Estimates for ideal, clean interfaces

Calculations on LiBr (110) [Fm-3m] with a BaH2 (100) [Pnma] overlayer with ML-r2SCAN+rVV10 yield a work of separation of 0.61 J/m².

Calculations on TiAl3 (101) [I4/mmm] with a Cu (111) [Fm-3m] overlayer with ML-r2SCAN+rVV10 yield a work of separation of 3.33 J/m².

With ML-r2SCAN+rVV10, we obtain for GeSb2Te4 (0001) [R-3m] with a Pt2Ge (10-10) [P-62m] overlayer (remark: this method failed a lab check: work of separation) a work of separation of 1.07 J/m².

Calculations on CoSi (110) [P213] with a V5Si3 (100) [I4/mcm] overlayer with ML-r2SCAN+rVV10 yield a work of separation of 4.12 J/m².

Calculations on the Pb (001)/KCl (110) (rock salt structure) interface with ML-r2SCAN+rVV10 (remark: this method failed a lab check: a work of adhesion's change between two substrates) yield a work of separation of 0.28 J/m².

Calculations on Fm-3m ErSb(100) on Fm-3m LiF(100) with ML-r2SCAN+rVV10 (remark: this method failed a lab check: work of separation) yield a work of separation of 0.35 J/m².

With ML-r2SCAN+rVV10, we obtain for Cr(110) on ScN(001) (rock salt structure) (remark: this method failed its lab check) a work of separation of 2.04 J/m².

With ML-r2SCAN+rVV10, we obtain for Cu3AsS4 (010) [Pmn21] with a Pt3Ge2 (001) [Pnma] overlayer (remark: this method failed a lab check: work of separation) a work of separation of 0.9 J/m².

Calculations on BaCu2S2 (100) [Pnma] with an YPt3 (100) [Pm-3m] overlayer with ML-r2SCAN+rVV10 (remark: this method failed a lab check: work of separation) yield a work of separation of 2.44 J/m².

With ML-r2SCAN+rVV10, we obtain for AgScO2 (01-12) [R-3m] with a FePd (101) [P4/mmm] overlayer (remark: this method failed a lab check: work of separation) a work of separation of 1.43 J/m².

With ML-r2SCAN+rVV10, we obtain for MoC (10-10) [P-6m2] with a Hf3Ge2 (100) [P4/mbm] overlayer a work of separation of 3.88 J/m².

Calculations on the Cd (0001)/Sn-terminated Zr2SnC (0001) (211 MAX structure) interface with ML-r2SCAN+rVV10 (remark: this method has passed no lab check, and failed one on pairs that react) yield a work of separation of 1.3 J/m².

Calculations on Pb (100) [Fm-3m] with a TiN (100) [Fm-3m] overlayer with ML-r2SCAN+rVV10 yield a work of separation of 0.78 J/m².

With ML-r2SCAN+rVV10, we obtain for I4/mmm NbPd3(001) on I41md TaP(001) a work of separation of 4.9 J/m².

Calculations on Cmcm CaAg(111) on P63/mmc TaS2(0001) with ML-r2SCAN+rVV10 yield a work of separation of 2.13 J/m².

With ML-r2SCAN+rVV10, we obtain for P63/mmc Ti3SiC2(10-12) on Fm-3m SrSe(100) (remark: this method failed a lab check: work of separation) a work of separation of 0.65 J/m².

With ML-r2SCAN+rVV10, we obtain for ZrSiO4 (110) [I41/amd] with a ZrRu (110) [Pm-3m] overlayer (remark: this method failed a lab check: work of separation) a work of separation of 1.63 J/m².

With ML-r2SCAN+rVV10, we obtain for Bi2MoO6 (100) [Pca21] with a HfB2 (11-20) [P6/mmm] overlayer (remark: this method failed a lab check: work of separation) a work of separation of 2.34 J/m².

Calculations on CaO2 (001) [I4/mmm] with a ThSiO4 (110) [I41/amd] overlayer with ML-r2SCAN+rVV10 yield a work of separation of 1.13 J/m².

Calculations on Fm-3m Rh(110) on I41/amd Mo2N(101) with ML-r2SCAN+rVV10 yield a work of separation of 5.61 J/m².

With ML-r2SCAN+rVV10, we obtain for ZnGa2O4 (110) [Fd-3m] with a Co2MnGa (110) [Fm-3m] overlayer (remark: this method failed a lab check: work of separation) a work of separation of 1.96 J/m².

Calculations on Pm-3m HoTl(110) on Fd-3m ZrW2(100) with ML-r2SCAN+rVV10 yield a work of separation of 3.38 J/m².

Calculations on P4/mmm TiAl(101) on F-43m InAs(111)A with ML-r2SCAN+rVV10 (remark: this method failed a lab check: work of separation) yield a work of separation of 1.9 J/m².

With ML-r2SCAN+rVV10, we obtain for WC (10-11) [P-6m2] with an Ir (111) [Fm-3m] overlayer a work of separation of 5.14 J/m².